Estimates for ideal, clean interfaces

When a R3c bismuth ferrite (11-20)/Fm-3m strontium fluoride (110) junction is calculated with estimated r2SCAN+rVV10, the work of interfacial separation is 1.02 J/m^2.
We ran estimated r2SCAN+rVV10 on strontium hafnate (001) covered by osmium(0001) (remark: this method failed a lab check: a work of adhesion's change between two substrates) and found that its work of separation (WoS) is 1.47 J/m^2.
We ran estimated r2SCAN+rVV10 on an I4/mcm pentamolybdenum trisilicide (110)/Pm-3m YZn(110) junction and found that its work of interfacial separation is 3.14 J/m^2.
We ran estimated r2SCAN+rVV10 on a Fd-3m zinc aluminate (111)/Pnna tin tungstate (010) junction and found that its work of interfacial separation is 2.38 J/m^2.
When a Pm-3m TiRe(100)/Fm-3m actinium dihydride (111) junction is calculated with estimated r2SCAN+rVV10, the work of interfacial separation is 2.61 J/m^2.
We ran estimated r2SCAN+rVV10 on a Fm-3m dysprosium dihydride (110)/P6_3/mmc titanium(10-11) junction and found that its work of interfacial separation is 2.36 J/m^2.
When P-3m1 Ta2C(01-11) on Im-3m Li(111) is calculated with estimated r2SCAN+rVV10, the work of interfacial separation is 1.98 J/m^2.
We ran estimated r2SCAN+rVV10 on a P6_3/mmc titanium(10-11)/P6_3/mmc rhenium(10-10) junction and found that its work of interfacial separation is 5.49 J/m^2.
We ran estimated r2SCAN+rVV10 on a C2/m Ga4GeO8(20-1)/Fm-3m lithium telluride (111) junction and found that its work of interfacial separation is 0.59 J/m^2.
When Mg-terminated potassium magnesium fluoride (001) covered by iron(110) is calculated with estimated r2SCAN+rVV10 (remark: this method failed a lab check: a work of adhesion's change between two substrates), the work of separation (WoS) is 0.59 J/m^2.
We ran estimated r2SCAN+rVV10 on P63/mmc Os(0001) on P4/mbm YB4(100) and found that its work of interfacial separation is 3.17 J/m^2.
We ran estimated r2SCAN+rVV10 on an I4_1md niobium arsenide (103)/Cmcm nickel monoboride (110) junction and found that its work of interfacial separation is 2.51 J/m^2.
We ran estimated r2SCAN+rVV10 on an Im-3m lithium(110)/R-3m copper indium oxide (11-20) junction (remark: this method failed a lab check: work of separation) and found that its work of interfacial separation is 2.35 J/m^2.
We ran estimated r2SCAN+rVV10 on sodium tantalate (120) covered by aluminum(001) (remark: this method failed a lab check: a work of adhesion's change between two substrates) and found that its work of separation (WoS) is 0.67 J/m^2.
We ran estimated r2SCAN+rVV10 on a Cmce gallium(100)/R-3c magnesium carbonate (10-14) junction (remark: this method failed a lab check: work of separation) and found that its work of interfacial separation is 0.37 J/m^2.
When an I4/m Nb5Se4(110)/P2_12_12_1 silver metagermanate (001) junction is calculated with estimated r2SCAN+rVV10 (remark: this method failed a lab check: work of separation), the work of interfacial separation is 1.45 J/m^2.
We ran estimated r2SCAN+rVV10 on a Pm-3m Ni3Ge(100)/F-43m boron arsenide (100) junction (remark: this method failed a lab check: work of separation) and found that its work of interfacial separation is 4.12 J/m^2.
We ran estimated r2SCAN+rVV10 on a P2_13 rhodium silicide (111)/C2/c Pd5B2(100) junction and found that its work of interfacial separation is 3.3 J/m^2.
When a Pm-3m VIr3(110)/R3c BiAlO3(11-20) junction is calculated with estimated r2SCAN+rVV10 (remark: this method failed a lab check: work of separation), the work of interfacial separation is 3.31 J/m^2.
We ran estimated r2SCAN+rVV10 on a Fm-3m cadmium fluoride (110)/Fd-3m bismuth stannate (110) junction and found that its work of interfacial separation is 0.91 J/m^2.
We ran estimated r2SCAN+rVV10 on a P2_13 cobalt monosilicide (100)/I4/mmm TiGa3(001) junction and found that its work of interfacial separation is 3.21 J/m^2.
We ran estimated r2SCAN+rVV10 on a Cmme Pb2OClF(111)/I4/m barium calcium tungstate (110) junction and found that its work of interfacial separation is 0.83 J/m^2.
When a Cmcm vanadium monoboride (010)/Pm-3m cobalt aluminide (110) junction is calculated with estimated r2SCAN+rVV10, the work of interfacial separation is 4.62 J/m^2.
When a Fm-3m potassium hexafluorosilicate (111)/P4_2/mnm titanium dioxide (110) junction is calculated with estimated r2SCAN+rVV10, the work of interfacial separation is 0.23 J/m^2.